Estimated by a model fitted to DFT

formula; symmetry; case; functional; remark; result
monoclinic HfO2; -; Cu on the Hf sublattice as a nearest neighbour of the Li interstitial; ML-predicted HSE06; shallow levels aren't counted; transition level above valence band (-1/-2) 2.74 eV
fluorite CeO2; -; Mg_Ce-Sn_Ce complex; ML-estimated HSE06; shallow levels aren't counted; energy of the +1/0 transition above the valence band top 0.78 eV
cubic BN; -; Al_B-W_B complex; ML-predicted HSE06; shallow levels aren't counted; thermodynamic 0/-1 level above the valence band 4.92 eV
4H-SiC; -; Br_C-In_C complex; surrogate HSE06; shallow levels aren't counted; energy of the +1/0 transition above the valence band top 2.23 eV
InGaZnO4; P2/m; complex of Al at an In site and a Te_O substitution, an ordered alloy; ML-estimated HSE06; shallow levels aren't counted; position of the +4/+2 level above the VBM 0.53 eV
low quartz (silica); -; defect pair of interstitial vanadium and a S-for-O substitution; ML-estimated DFT-HSE06; shallow levels aren't counted; (2+/+) level relative to the valence band maximum 3.15 eV
α-Al2O3; -; Li in place of one Al atom paired with a H_i interstitial; ML-estimated HSE06; shallow levels aren't counted; position of the +1/0 level above the VBM 0.92 eV
beta-Si3N4; -; gallium substituting for silicon paired with an extra, interstitial oxygen atom; estimated HSE06; shallow levels aren't counted; 0/-1 ionization level above the VBM 0.96 eV